Estimates, from a fitted model

Each compound, then its ML-estimated fundamental band gap [eV]
Ca₂Se₄Sn: 1.7
Li0.98Na0.02DyO2: 5.9
Cu₃NbS₁.₅₈Se₂.₄₂: 2.2
ZrO₁.₉₂N₀.₀₈: 4.8
BaCuTe0.95Se0.05F: 2.4
AgAsCu₂S₄: 1.5
InSb₀.₃₂As₀.₆₈: 0.15
Ba₂FeH₄O₈Yb₂: 3.3
Li₀.₀₃Zn₀.₉Ge₁.₁In₀.₉₇N₃: 2.3
Cu₂LuO₆ (P4₂/mnm): 1.1
Ca₀.₄Eu₀.₆S: 2.1
Cr₂Nd₂O₁₂PbTa₂: 2.5
Y₀.₁₅La₀.₈₅TaN₂O (Imma): 2.1
Co1.2Rh2.8SiC4 (P63mc): 0.9
BNiO₂ (Pna2₁): 2.8
CoO₆Pr₂Ru: 0.43
AlP₀.₂₅N₀.₇₅: 3.2
As₂Te₂.₉₄Sr₀.₀₆: 0.66
Tb3Fe7O15: 1.7
SrTi3Bi2O10: 3.3
Ag2W0.96Mo0.04O4: 3.2
Sr4InSbO8: 3.9
Bi₃Ca₃Dy (I-43d): 0.28
Ca₂CsNb₃Se₁₀: 1.1
Bi₀.₈₅La₀.₁₅SF: 1.5
AgCuGeSe₄Zn (I-4): 1.4
TaCu₃S₀.₁₆Se₃.₈₄: 2.4
CsIn₀.₆₉W₁.₃₁O₆: 4.4
GeS₀.₂Te₀.₈: 0.65
Dy0.94Gd0.06BrO: 5.3
WSe₁.₈₄S₀.₁₆: 1.6
BiO₃Sb (C2/c): 2.8